Estimates only: a machine-learned model predicted what each named method would give, and no value below is a calculation or measurement. Some random noise has been added.

Modelling Si containing an extra Li atom between lattice sites attached to the CV complex with surrogate HSE06, one finds that the interstitial detachment energy (cost of moving the added interstitial far from the cluster, all species neutral) is 2.51 eV.
The predicted relaxed film-substrate work of separation for TiN(001) on B-type pentoxide-type Nb2O5(111) with F at a coverage of 1/3 ML trapped beneath the film (remark: this method failed a lab check: a work of adhesion's change between two substrates), using surrogate r2SCAN+rVV10, is about 0.72 J/m².
If you need the work of separation (relaxed, with the impurity staying on whichever surface gives the lower energy) for Na(110) on TiO2-ended SrTiO3(001) (cubic perovskite structure) with S at 4.9 atoms per nm² between them (remark: not checked against measurements), surrogate r2SCAN gives about 1.7 J/m2.
Density functional theory with surrogate r2SCAN puts the dopant segregation energy (positive if the dopant prefers the semiconductor interior to every interface site) for a single S interstitial at the buried interface of ReSi-covered Si(111) (remark: an idealized interface) at -1.4 eV.
Result for Na(110) in contact with litharge-type SnO(001) across an interface containing 1.44 ML of B (remark: this method failed a lab check: a work of adhesion's change between two substrates), surrogate r2SCAN+rVV10 level, work of separation after relaxation: 0.3 J/m2.
The predicted pair binding strength (energy by which the neutral pair lies below its separate neutral constituents) for the vanadium interstitial and vanadium on the Si sublattice on neighbouring sites in silicon, using surrogate HSE06, is about 2.2 eV.
Entry for the Pt_i defect held at a vacancy with two B on neighbouring lattice sites in germanium (remark: all defects neutral): surrogate HSE06 interstitial trapping energy = 4.4 eV.
With the surrogate r2SCAN functional, the dopant segregation energy (positive if the dopant prefers the semiconductor interior to every interface site) for a single Hf interstitial at the interface that SiGe(110) forms with ScSi (remark: an idealized interface) works out to -2.67 eV.
Estimated segregation energy for Mg occupying one Si site at the interface that Si(110) forms with Hf4CuSi4 (relaxed from COD 7213544) (remark: an idealized interface) (surrogate r2SCAN): -3.1 eV.
